| Formula | Space group | System | Functional | Remark | Result |
|---|---|---|---|---|---|
| Pt3Bi2Sb2 | P21/c | - | ML-DFT-r2SCAN | - | bulk elastic modulus 107 GPa |
| amorphous Si62Al20B18 oxynitride with 83% N | - | - | ML-r2SCAN with HSE06's shift | a learned potential made the glass; this method failed a lab check | predicted Tauc band gap 4.6 eV |
| Zn3Ga3Al | P63/m | - | ML-DFT-r2SCAN | - | free-carrier plasma frequency 9.5 eV |
| Na<sub>2</sub>TlBi<sub>3</sub>Pb<sub>3</sub>Se<sub>9</sub> | C2/c, no. 15 | - | ML-r2SCAN+rVV10 | - | CBM effective mass 0.20 m_0 |
| Mn<sub>2</sub>AlGa<sub>2</sub>BO<sub>8</sub> | P4/mmm, no. 123 | - | ML-DFT-HSE06 | - | predicted E<sub>gap</sub> 3.0 eV |
| Sc<sub>5</sub>CuZn<sub>4</sub> | P4/mmm, no. 123 | - | ML-DFT-r2SCAN | - | predicted E<sub>gap</sub> 0.0 eV |
| Ba<sub>3</sub>Ga<sub>8</sub>B<sub>8</sub>(02-21) surface | P-3m1, no. 164 | - | ML-DFT-r2SCAN | - | WF 3.1 eV |
| bilayer PtTe | - | - | ML-r2SCAN+rVV10 | this method failed a lab check | separation work 0.71 J m-2 |
| GaN with an a-Ti<sub>0.6</sub>Nd<sub>0.4</sub>O<sub>1.1</sub>N<sub>0.47</sub> overlayer | - | - | ML-r2SCAN with hybrid band edges | a learned potential made the glass; this method failed a lab check; 4f levels left out | band offset CBM(Ti<sub>0.6</sub>Nd<sub>0.4</sub>O<sub>1.1</sub>N<sub>0.47</sub>) − CBM(GaN) 0.6 eV |
| amorphous B<sub>54</sub>Zr<sub>38</sub>Mo<sub>8</sub> | - | - | ML-DFT-r2SCAN | a learned potential made the glass; the modulus is about 15% above a fully relaxed glass's | Young's modulus (Y) 205 GPa |
| Ti5Ge2Si2 | Cmce | - | ML-DFT-PBEsol | - | bulk elastic modulus 141 GPa |
| ordered Sn<sub>0.5</sub>Ge<sub>0.5</sub>S | R3m, no. 160 | In<sub>Sn</sub> | ML-r2SCAN+rVV10 with HSE06 band edges | further charges may be stable | E(0/-1) - E<sub>VBM</sub> 0.2 eV |
| LiRu<sub>4</sub>Bi<sub>6</sub> | I-42m, no. 121 | - | ML-DFT-r2SCAN | - | ρ(300 K) 178 micro-ohm cm |
| NaLaS2 | R-3m | S on La's site | ML-r2SCAN+rVV10 with HSE06 band edges | further charges may be stable | E(+1/0) - E<sub>VBM</sub> 1.3 eV |
| GeGaO<sub>2</sub> | Pna2<sub>1</sub>, no. 33 | - | ML-r2SCAN+rVV10 | - | predicted E<sub>gap</sub> 0.5 eV |
| Pr<sub>2</sub>Si<sub>2</sub>S<sub>7</sub>(100) surface | Cmmm, no. 65 | from the bulk band edges | ML-DFT-r2SCAN | 4f levels left out | valence band maximum below the vacuum level 6.2 eV |
| Sc<sub>2</sub>Hg<sub>2</sub>N | P-3m1, no. 164 | - | ML-DFT-r2SCAN | - | shear modulus μ 42 GPa |
| Ca<sub>5</sub>Mn<sub>2</sub>O<sub>8</sub> | P-62m, no. 189 | - | ML-r2SCAN+U | - | bulk elastic modulus 117 GPa |
| La<sub>4</sub>Ti<sub>11</sub>Ni<sub>3</sub>O<sub>34</sub> | Cmmm, no. 65 | - | ML-r2SCAN+U | - | formation energy -3.0 eV atom⁻¹ |
| Sc3CuAu2Al3 | P-62m | (11-20) surface | ML-DFT-r2SCAN | - | E<sub>surf</sub> 1.6 J m-2 |
| Pd2Pb5Te2 | R-3m | (0001) surface | ML-r2SCAN+rVV10 | - | E<sub>surf</sub> 0.3 J m-2 |
| BeAlAsTe | P6<sub>3</sub>mc, no. 186 | Ni<sub>i</sub>, under the most favorable growth conditions for the defect | ML-r2SCAN with HSE06 band edges | further charges may be stable | defect formation energy at mid-gap 1.7 eV |
| crystalline IrWC<sub>2</sub>/a-Al<sub>2</sub>O<sub>3</sub> | - | - | ML-DFT-r2SCAN | a learned potential made the glass | rigid work of separation 1.2 J m-2 |
| TiCoP | P-62m, no. 189 | - | ML-DFT-r2SCAN | - | mean linear CTE at room temperature 9 10⁻⁶/K |
| SiAsN<sub>3</sub>(10-1) surface | P2<sub>1</sub>, no. 4 | - | ML-r2SCAN+rVV10 | - | valence band maximum below the vacuum level 6.5 eV |
| Si–Ge<sub>0.9375</sub>Sn<sub>0.0625</sub> heterointerface, (001) orientation, at the in-plane lattice constant of Si<sub>0.5</sub>Ge<sub>0.5</sub> | - | - | ML-HSE06+SOC | this method failed a lab check | band offset CBM(Ge<sub>0.9375</sub>Sn<sub>0.0625</sub>) − CBM(Si) 0.6 eV |
| Sr2Mg3S5O10 | Pna21 | - | ML-DFT-r2SCAN | - | directionally averaged lattice thermal conductivity κ<sub>l</sub> at room temperature for a monoisotopic composition (Peierls–Boltzmann equation, r2SCAN) 1.3 W/m·K |
| ZrTa<sub>2</sub>O<sub>7</sub> | P1, no. 1 | - | ML-DFT-r2SCAN | - | hole eff. mass 4 m_0 |
| W<sub>53</sub>Ta<sub>47</sub> glass | - | - | ML-DFT-r2SCAN | a learned potential made the glass; the modulus is about 15% above a fully relaxed glass's | Young's modulus (Y) 183 GPa |
| bilayer CrTe2 | - | - | ML-r2SCAN+rVV10 | this method failed a lab check | separation work 0.51 J m-2 |
| K<sub>3</sub>SnTe<sub>3</sub> | C2/m, no. 12 | - | ML-r2SCAN+rVV10 | - | formation energy -1.0 eV atom⁻¹ |
| In<sub>0.5</sub>Al<sub>0.375</sub>Ga<sub>0.125</sub>As–In<sub>0.9375</sub>Al<sub>0.0625</sub>P heterointerface, (001) orientation, at the in-plane lattice constant of GaSb | - | - | ML-HSE06+SOC | this method failed a lab check | band offset VBM(In<sub>0.5</sub>Al<sub>0.375</sub>Ga<sub>0.125</sub>As) − VBM(In<sub>0.9375</sub>Al<sub>0.0625</sub>P) 0.2 eV |